RbAgUTe$_3$ (space group No. 63), Pd incorporated on the Ag sublattice (Pd$_{\mathrm{Ag}}$), at the defect's most favorable μ limit by ML-r²SCAN+rVV10 with HSE06 band edges (remark: further charges may be stable) -> E$_{form}$ (E$_F$ at midgap) 0.56 eV
(120)-oriented VPO$_5$ surface (space group No. 12) by ML-r2SCAN -> valence band maximum below the vacuum level 8.48 eV
Sr$_3$Ce$_2$(CO$_3$)$_5$F$_2$ (space group No. 12) by ML-r²SCAN+U -> estimated bandgap energy 1.96 eV
GaSi$_4$C$_4$N (space group No. 156) by ML-r2SCAN -> formation enthalpy -0.41 eV/atom
Zr5RuN3 (space group P4/mmm), (103) surface by an ML model of the study of adsorption in HSE06 (starting from r²SCAN's structures) -> CO adsorption energy (HSE06) -2.86 eV
Y$_3$GaO$_6$ (space group No. 148), Y vacancy (V$_{\mathrm{Y}}$), at the defect's most favorable μ limit by ML-r²SCAN with HSE06 band edges (remark: further charges may be stable) -> E$_{form}$ (E$_F$ at midgap) 1.73 eV
hexagonal WN(10$\bar{1}$2) contact on orthorhombic Sr$_3$P$_4$(010) by ML-r²SCAN+rVV10 with HSE06 band edges (remark: this method failed a lab check) -> Schottky barrier height for electrons 0.66 eV
TiCr$_2$In$_4$Cl$_{12}$ (space group No. 166) by ML-r²SCAN+U+rVV10 -> effective mass of electrons 5.5 m0